Learned estimates of DFT results for possibly hypothetical materials

Crystal; Symmetry; Case; Method; Remark; Trap level Et − Ev (+/0) [eV]
ReAl2Nd2Na5O12; R-3c; Si substitutional on Al (Si_Al); ML-PBE0; "further charges may be stable; 4f levels left out"; 2.89
chantalite (CaAl2SiO8H4); -; vacancy on the Al sublattice (V_Al); ML-r2SCAN with HSE06 band edges; further charges may be stable; 1.48
Sr2SiSe4; Ama2; Sb substitutional on Si (Sb_Si); ML-r2SCAN+rVV10 with HSE06 band edges; further charges may be stable; 1.87
WO2Cl2; Pmc21; interstitial H atom (H_i); ML-r2SCAN+rVV10 with HSE06 band edges; further charges may be stable; 2.46
Ca3SiO; Imma; N substitutional on Si (N_Si); ML-r2SCAN with HSE06 band edges; further charges may be stable; 0.40
SrYO(BO3); Pnma; Sr on Y's site; ML-HSE06; further charges may be stable; 0.38
Mo2SeS3; P3m1; F substitutional on Se (F_Se); ML-DD-RSH-CAM; further charges may be stable; 0.61
CdTb2S4; Fd-3m; Nb substitutional on Tb (Nb_Tb); ML-r2SCAN+rVV10 with HSE06 band edges; "further charges may be stable; 4f levels left out"; 1.46
CdSe2; C2/c; Br substitutional on Se (Br_Se); ML-DD-RSH-CAM; further charges may be stable; 0.92
RhBiS; P213; Br substitutional on S (Br_S); ML-DD-RSH-CAM; further charges may be stable; 0.83
YAsO4; I41/amd; vacancy on the O sublattice (V_O); ML-HSE06; further charges may be stable; 1.85
Sc2Ni2O7; Fd-3m; interstitial Cu atom (Cu_i); ML-r2SCAN with HSE06 band edges; further charges may be stable; 1.89
Ca3WO6; R-3; interstitial H; ML-DD-RSH-CAM; further charges may be stable; 4.84
MnBaS2; Pnma; vacancy on the S sublattice (V_S); ML-HSE06; further charges may be stable; 1.78
VLiF6; R-3; vacancy on the F sublattice (v_F); ML-HSE06; further charges may be stable; 3.21
SrO2; C2/c; interstitial H atom (H_i); ML-HSE06; further charges may be stable; 1.01